According to ML-DD-RSH-CAM, Cl on O's site in Ga2Sn(BiO3)2F2 [I41/amd] (remark: further charges may be stable) has a transition level above valence band (0/-1) of 3.5 eV.
At the ML-HSE06 hybrid DFT level, As vacancy in ZnInGeAsP2 [C2] (remark: further charges may be stable) shows a transition level above valence band (0/-1) of 0.6 eV.
At the ML-r²SCAN+rVV10 with HSE06 band edges level, Al at the Sn position in stannous monofluorophosphate (SnPO3F) [P21/c] (remark: further charges may be stable) shows a transition level above valence band (0/-1) of 3.1 eV.
According to ML-r²SCAN with HSE06 band edges, Ni at the Hf position in HfEr2S5 [Pnma] (remark: further charges may be stable; 4f levels left out) has a transition level above valence band (0/-1) of 0.6 eV.
At the ML-HSE06 hybrid DFT level, Ge on Se's site in CsAsSe2 [Pbca] (remark: further charges may be stable) shows a transition level above valence band (0/-1) of 1.2 eV.
At the ML-HSE06 hybrid DFT level, Mg at the Ga position in ordered GaAs0.5P0.5 [P-4m2] (remark: further charges may be stable) shows a transition level above valence band (0/-1) of 0.0 eV.
According to ML-r²SCAN with HSE06 band edges, an In-on-Hg antisite defect in HgIn2SiSe4 [I-42m] (remark: further charges may be stable) has a transition level above valence band (0/-1) of 0.7 eV.
According to ML-r²SCAN+rVV10 with HSE06 band edges, P at the O position in Ca4Sb2O [I4/mmm] (remark: further charges may be stable) has a transition level above valence band (0/-1) of 0.5 eV.
According to ML-r²SCAN with HSE06 band edges, a Ta interstitial in Bi4Ta3PaO16 [Cm] (remark: further charges may be stable) has a transition level above valence band (0/-1) of 3.6 eV.
According to ML-r²SCAN with HSE06 band edges, N at the O position in Li4O3 [P63mc] (remark: further charges may be stable) has a transition level above valence band (0/-1) of 3.3 eV.
At the ML-HSE06 hybrid DFT level, a N-on-I antisite defect in Li6NI3 [Ibca] (remark: further charges may be stable) shows a transition level above valence band (0/-1) of 1.1 eV.
According to ML-DD-RSH-CAM, Si on P's site in CdGa3OP3 [P1] (remark: further charges may be stable) has a transition level above valence band (0/-1) of 0.4 eV.
According to ML-HSE06 hybrid DFT, S at the P position in AgSrP [P63/mmc] (remark: further charges may be stable) has a transition level above valence band (0/-1) of 0.9 eV.
At the ML-HSE06 hybrid DFT level, N at the O position in mercury oxide (HgO) [P63mc] (remark: further charges may be stable) shows a transition level above valence band (0/-1) of 0.7 eV.
At the ML-HSE06 hybrid DFT level, Be at the B position in Sr2BN2F [Pnma] (remark: further charges may be stable) shows a transition level above valence band (0/-1) of 0.9 eV.
According to ML-r²SCAN+rVV10 with HSE06 band edges, Nd at the Bi position in Bi3Mg2Ba2 [C2/m] (remark: further charges may be stable; 4f levels left out) has a transition level above valence band (0/-1) of 0.4 eV.
At the ML-HSE06 hybrid DFT level, Mo vacancy in YMoN3 [C2/c] (remark: further charges may be stable) shows a transition level above valence band (0/-1) of 2.5 eV.
According to ML-HSE06 hybrid DFT, Fe on Sn's site in BaAu2SnS4 [C2221] (remark: further charges may be stable) has a transition level above valence band (0/-1) of 0.0 eV.
At the ML-r²SCAN with HSE06 band edges level, Mg at the Be position in Be2CdSe3 [Fdd2] (remark: further charges may be stable) shows a transition level above valence band (0/-1) of 3.4 eV.
According to ML-HSE06 hybrid DFT, C at the O position in CaSi2O5 [P-1] (remark: further charges may be stable) has a transition level above valence band (0/-1) of 3.4 eV.
At the ML-HSE06 hybrid DFT level, Mn on Zn's site in Zn6P12WN16O15 [P-3] (remark: further charges may be stable) shows a transition level above valence band (0/-1) of 3.5 eV.
According to ML-DD-RSH-CAM, F on O's site in CaO2 [C2/c] (remark: further charges may be stable) has a transition level above valence band (0/-1) of 3.2 eV.
At the ML-r²SCAN with HSE06 band edges level, P at the In position in Al7InAg8S16 [I-4] (remark: further charges may be stable) shows a transition level above valence band (0/-1) of 2.4 eV.
At the ML-HSE06 hybrid DFT level, Cr at the Zn position in Zn2Cu2Ca3As4 [P-3m1] (remark: further charges may be stable) shows a transition level above valence band (0/-1) of 0.2 eV.